Rough figures, taken from calculations and perturbed at random.

The table lists the approximate r2SCAN meta-GGA upper-bound migration barrier for 3D percolation for migration of the Mg interstitial in rutile SnO2 (doubly positive) as 2.27 eV.
We consider migration of the Ru interstitial in zircon-type ZrSiO4 (singly positive, unpaired electrons: 1) (remark: If the spin changes on the way, to 3 unpaired electrons, the barrier in r2SCAN could be as low as 1.00 eV; If the spin changes on the way, to 3 unpaired electrons, the barrier in HSE06 could be as low as 1.02 eV), for which the approximate r2SCAN meta-GGA upper-bound migration barrier for 3D percolation is 3.0 eV.
For V_O-mediated S_O diffusion in wurtzite BeO (net charge 0) (remark: At the highest saddle the closed shell isn't the lowest electronic state), we find the approximate r2SCAN meta-GGA upper-bound migration barrier for 3D percolation to be about 5.39 eV.
Approximate r2SCAN meta-GGA upper-bound migration barrier for 3D percolation for migration of the Mg interstitial in rutile SnO2 (doubly positive): 2.58 eV.
For reference, the approximate r2SCAN meta-GGA upper-bound migration energy Em parallel to the (1 0 0) plane for migration of the Hf interstitial in β-Ga2O3 (net charge +4) (remark: In r2SCAN a form with the displaced host atom further from the guest, or the host further rearranged, lies up to 0.4 eV below the lowest compact form) is about 1.9 eV.
The predicted upper-bound migration barrier for 3D percolation for migration of the Zn interstitial in diamond-cubic C (net charge 0) (remark: At the lowest form the closed shell isn't the lowest electronic state; In r2SCAN, at the lowest form, the triplet lies only -0.04 eV from the closed shell before it relaxes, and no path was calculated in it), using approximate r2SCAN meta-GGA, is about 2.25 eV.
In the case of migration of the P interstitial in β-Si3N4 (singly negative), the upper-bound migration barrier for 3D percolation from approximate r2SCAN meta-GGA is about 3.37 eV.
The table lists the approximate r2SCAN meta-GGA upper-bound migration barrier for 3D percolation for Co migration by the interstitial mechanism in Ga2O3 (C2/m, β-phase, charge +1, unpaired electrons: 2) as about 1.3 eV.
Note on Ge migration by the interstitial mechanism in HfSiO4 (I41/amd, zircon-type, charge 0) (remark: The lowest form's or the saddle's largest moves, in the smaller cell and then in HSE06, add up to over 0.8 Å, so HSE06's value is less sure): upper-bound migration barrier for 3D percolation with approximate r2SCAN meta-GGA is 1.26 eV.
Approximate r2SCAN meta-GGA predicts the upper-bound migration barrier for 3D percolation for migration of the Cr interstitial in ordered ferroelectric ZrHfO4 (triply positive, unpaired electrons: 3) to be 4.1 eV.
